At the ML-r2SCAN+rVV10 level, amorphous Zn37Al32Ga31 oxide (remark: a learned potential made the glass) shows a Young's modulus of 108 GPa. According to ML-r2SCAN+rVV10 with HSE06 band edges, ML Sb₂Te₃ contacted by Ag(110) (remark: this method failed a lab check) has an n-type SBH of -0.32 eV. According to ML-r2SCAN+U, TiTa2O6 (space group C2/m) has a me* of 1.65 m_e. At the ML-HSE06 level, DyNiPtO₄ (space group Pnma, No. 62) (remark: 4f levels left out) shows a predicted E_gap of 0.74 eV. At the ML-r2SCAN+rVV10 level, the Zr(SCO)F(011) surface (space group Pnma, No. 62) (from the bulk band edges) shows an IP of 5.72 eV. According to ML-r2SCAN+rVV10 with HSE06 band edges, Cu(001)/NaTaO₃(001) has an n-type SBH of 0.19 eV. According to ML-r2SCAN+D3, amorphous As33S67 (remark: a learned potential made the glass) has a predicted bandgap without tail states of 2.14 eV. According to ML-r2SCAN, the Co–V exchange defect in Sc₂Co₃V (space group P6₃/mmc, No. 194) (charge: 0) has a ΔE for site exchange of a nearby atom pair of 0.51 eV. At the ML-r2SCAN+rVV10 level, CsKGa2F8 (space group R-3) shows a me* of 0.59 m_e. At the ML-r2SCAN+rVV10 level, AlGaN₂(110) [Pmc2₁] [wurtzite (10-10)] with a Ni₃P(101) [I4̄] overlayer, fit 2 (remark: this method failed a lab check) shows an ideal work of separation (W_sep) of 2.34 J m⁻². At the ML-r2SCAN level, Ga₂Si₆Se₁₀S₅ (space group P4₂/m, No. 84) shows a me* of 1.08 m_e. At the ML-r2SCAN level, the VIr₃/AlSb(001) interface shows an interface energy E_int of 0.54 J m⁻².